Surrogate-model predictions for materials that may not exist (not calculations)

When Os$_2$Ru$_{37}$O$_{40}$ in P1 is calculated with ML-r2SCAN+U, the largest site-resolved magnetic moment is 0.88 Bohr magnetons.

When Sn$_3$MgCa$_4$ in I4/mcm is calculated with ML-r²SCAN, the cohesive energy including spin-orbit coupling is 3.07 eV atom⁻¹.

When AgAuCl2O6 in C2/c is calculated with ML-r2SCAN+rVV10 shifted to the HSE06 gap, the lowest photon energy with direct absorption coefficient α$_{dir}$ ≥ 1 μm⁻¹ is 2.28 eV.

When ZnNb$_3$Ba$_4$O$_{12}$ in Im$\bar{3}$m is calculated with ML-r2SCAN+U, the reflectance at 633 nm is 11.3 %.

We ran ML-r²SCAN on Gd3O3S in R-3 and found that its elastic stiffness C13 is 70 GPa.

We ran ML-r2SCAN shifted to the HSE06 gap on CuMgCaH$_5$ in P$\bar{1}$ and found that its lowest photon energy with direct absorption coefficient α$_{dir}$ ≥ 1 μm⁻¹ is 3.32 eV.

When CaMg2Ni9Sn12O36 in P-31c is calculated with ML-r2SCAN+U, the phonon contribution to the Helmholtz free energy (T = 200 K) is 58.5 meV/atom.

When the neutral Pt vacancy in Pt$_8$BiSnCr$_3$ in P$\bar{6}$m2 (platinum chemical potential at its upper limit) is calculated with ML-r²SCAN, the formation energy before geometry optimization is 0.99 eV.

When RuPdAs in Pnma is calculated with ML-r²SCAN, the reflectance at 550 nm is 51.3 %.

When Ca$_5$As$_2$OSe in Pmmm is calculated with ML-r²SCAN, the effective mass of electrons along the crystallographic c axis is 0.53 m_0.

When Al$_5$Ge in Cmmm is calculated with ML-r²SCAN (remark: probably metallic, and in good metals electrons carry most of the heat), the minimum lattice contribution to the thermal conductivity is 0.94 W/(m·K).

When InLa$_3$SiTe$_7$ in P6$_3$ is calculated with ML-r²SCAN, the electron density-of-states effective mass is 1.25 m_0.